ML-r2SCAN meta-GGA predicts that La2Ga3Ge2 (space group C2/m) has a reflectance (λ = 550 nm) of 59 %.
ML-r2SCAN meta-GGA gives La2Ir3Al5 (space group Ibam) a reflectance (λ = 550 nm) of 44 %.
ML-r2SCAN meta-GGA predicts that Ni2CuCo8 (space group C2/m) has a reflectance (λ = 550 nm) of 64 %.
ML-r2SCAN meta-GGA predicts that Fe2VSi2 (space group P4/mbm) has a reflectance (λ = 550 nm) of 52 %.